# ML estimates for materials that may not exist

## amorphous Ge$_{0.26}$Se$_{0.22}$S$_{0.52}$
ML-r²SCAN with HSE06's shift results
remark: a learned potential made the glass; this method failed a lab check
predicted Tauc bandgap E$_g$: 2.2 eV

## amorphous Mg$_{0.18}$Sb$_{0.51}$Se$_{0.31}$
ML-r²SCAN with HSE06's shift results
remark: a learned potential made the glass; this method failed a lab check
predicted Tauc bandgap E$_g$: 0.8 eV

## amorphous Ti45Hf44Zr11 oxide
ML-r²SCAN with HSE06's shift results
remark: a learned potential made the glass; this method failed a lab check
predicted Tauc bandgap E$_g$: 4.2 eV

## amorphous Al82Ba18 oxynitride with 66% N
ML-r²SCAN with HSE06's shift results
remark: a learned potential made the glass; this method failed a lab check
predicted Tauc bandgap E$_g$: 3.6 eV

## amorphous Ta85Si15 oxide
ML-r²SCAN with HSE06's shift results
remark: a learned potential made the glass; this method failed a lab check
predicted Tauc bandgap E$_g$: 4.8 eV

## amorphous aluminum silicon zirconium oxynitride (Si/(Al+Si+Zr) = 0.43, Zr/(Al+Si+Zr) = 0.13, N/(N+O) = 0.29)
ML-r²SCAN with HSE06's shift results
remark: a learned potential made the glass; this method failed a lab check
predicted Tauc bandgap E$_g$: 4.2 eV

## amorphous Ge$_{0.45}$Sb$_{0.13}$Se$_{0.42}$
ML-r²SCAN with HSE06's shift results
remark: a learned potential made the glass; this method failed a lab check
predicted Tauc bandgap E$_g$: 0.6 eV

## amorphous Ge$_{0.21}$Sb$_{0.23}$Se$_{0.56}$
ML-r²SCAN with HSE06's shift results
remark: a learned potential made the glass; this method failed a lab check
predicted Tauc bandgap E$_g$: 1.2 eV

## amorphous Pb$_{0.44}$Y$_{0.35}$Sr$_{0.17}$Ba$_{0.04}$O$_{1.175}$
ML-r²SCAN with HSE06's shift results
remark: a learned potential made the glass; this method failed a lab check
predicted Tauc bandgap E$_g$: 2.8 eV

## amorphous W$_{0.78}$Sr$_{0.22}$O$_{2.56}$
ML-r²SCAN with HSE06's shift results
remark: a learned potential made the glass; this method failed a lab check
predicted Tauc bandgap E$_g$: 4.3 eV

## amorphous W$_{0.3}$Ge$_{0.14}$As$_{0.25}$Se$_{0.31}$
ML-r²SCAN with HSE06's shift results
remark: a learned potential made the glass; this method failed a lab check
predicted Tauc bandgap E$_g$: 1.7 eV

## amorphous Ge$_{0.7}$Ta$_{0.3}$O$_{2.15}$
ML-r²SCAN with HSE06's shift results
remark: a learned potential made the glass; this method failed a lab check
predicted Tauc bandgap E$_g$: 5.0 eV

## amorphous Hf$_{0.64}$W$_{0.36}$O$_{2.36}$
ML-r²SCAN with HSE06's shift results
remark: a learned potential made the glass; this method failed a lab check
predicted Tauc bandgap E$_g$: 4.2 eV

## amorphous B74Mg24W2 oxide
ML-r²SCAN with HSE06's shift results
remark: a learned potential made the glass; this method failed a lab check
predicted Tauc bandgap E$_g$: 5.8 eV

## amorphous W$_{0.15}$Se$_{0.85}$
ML-r²SCAN with HSE06's shift results
remark: a learned potential made the glass; this method failed a lab check
predicted Tauc bandgap E$_g$: 1.5 eV

## amorphous Ti$_{0.62}$Hf$_{0.21}$Ta$_{0.17}$O$_{2.085}$
ML-r²SCAN with HSE06's shift results
remark: a learned potential made the glass; this method failed a lab check
predicted Tauc bandgap E$_g$: 4.2 eV

## amorphous W$_{0.46}$La$_{0.27}$Ge$_{0.27}$O$_{2.325}$
ML-r²SCAN with HSE06's shift results
remark: a learned potential made the glass; this method failed a lab check
predicted Tauc bandgap E$_g$: 4.4 eV

## amorphous Ge$_{0.09}$Si$_{0.05}$Sb$_{0.25}$S$_{0.61}$
ML-r²SCAN with HSE06's shift results
remark: a learned potential made the glass; this method failed a lab check
predicted Tauc bandgap E$_g$: 2.1 eV

## amorphous Ag$_{0.2}$Al$_{0.18}$As$_{0.62}$
ML-r²SCAN with HSE06's shift results
remark: a learned potential made the glass; this method failed a lab check
predicted Tauc bandgap E$_g$: 1.0 eV

## amorphous boron silicon titanium oxynitride (Si/(B+Si+Ti) = 0.18, Ti/(B+Si+Ti) = 0.18, N/(N+O) = 0.08)
ML-r²SCAN with HSE06's shift results
remark: a learned potential made the glass; this method failed a lab check
predicted Tauc bandgap E$_g$: 4.4 eV

## amorphous Sb25Ag13Ge30S32
ML-r²SCAN with HSE06's shift results
remark: a learned potential made the glass; this method failed a lab check
predicted Tauc bandgap E$_g$: 0.4 eV

## amorphous S24Ge24Se52
ML-r²SCAN with HSE06's shift results
remark: a learned potential made the glass; this method failed a lab check
predicted Tauc bandgap E$_g$: 1.9 eV

## amorphous Si$_{0.52}$Zr$_{0.26}$Ca$_{0.15}$B$_{0.07}$O$_{1.815}$
ML-r²SCAN with HSE06's shift results
remark: a learned potential made the glass; this method failed a lab check
predicted Tauc bandgap E$_g$: 5.8 eV

## amorphous aluminum yttrium silicon oxynitride (Y/(Al+Y+Si) = 0.29, Si/(Al+Y+Si) = 0.21, N/(N+O) = 0.5)
ML-r²SCAN with HSE06's shift results
remark: a learned potential made the glass; this method failed a lab check
predicted Tauc bandgap E$_g$: 4.3 eV